ML-r²SCAN, of the electrons alone, at long wavelengths predicts that orthorhombic calcium pyroniobate in Ima2, #46 has an optical index n of 2.13. ML-r²SCAN with HSE06's shift predicts that amorphous SiC:H (15 at.% Si, 38 at.% C and 47 at.% H, 1.384 g/cc) (remark: a learned potential made the glass; this method failed a lab check) has a refractive index at 633 nm of 1.793. ML-r²SCAN gives tetragonal Bi$_{4}$Hf$_{12}$N$_{10}$Na in P4/mmm, #123 a magnetization M of 0.000 μB per atom. ML-r²SCAN predicts that trigonal AlCo$_{3}$Ga$_{2}$ in P$\bar{3}$m1, #164 has a spectral reflectance R(λ) at 650 nm of 50.9 %. ML-r²SCAN gives AgPd5Sb2 in Immm an interband part of Im ε(ω) at a photon energy of 1.5 eV of 19.2. ML-r²SCAN+rVV10 predicts that monoclinic GaS$_{2}$ in P2$_{1}$, #4 has a magnetization M of 0.000 μB per atom. ML-r²SCAN+rVV10 predicts that the cubic zinc sulfide (100)/LiTa$_{3}$O$_{8}$(010) interface has a minimum interfacial distance of 2.01 Å. ML-r²SCAN predicts that tetragonal ordered Ta$_{0.5}$Nb$_{2.5}$Ga in P$\bar{4}$m2, #115 has a density of states at the Fermi energy of 1.38 per eV per atom. ML-r²SCAN+U gives cubic Ca$_{2}$FeO$_{6}$P in Fm$\bar{3}$m, #225 (at 300 K) a lattice thermal conductivity including grain-boundary scattering (100 nm grains) of 4.6 W m⁻¹ K⁻¹. ML-r²SCAN+rVV10 predicts that rhombohedral Ba$_{2}$HfO$_{6}$Sb in R$\bar{3}$, #148 has a density of states at the Fermi energy of 0.190 per eV per atom. ML-r²SCAN predicts that rhombohedral InSeY$_{2}$ in R3m, #160 has a density of states at the Fermi energy of 0.514 per eV per atom. ML-r²SCAN gives orthorhombic Ba$_{2}$Co$_{2}$Ga$_{2}$In$_{6}$Ir in Pnma, #62 an interband part of Im ε(ω) at a photon energy of 5 eV of 6.58.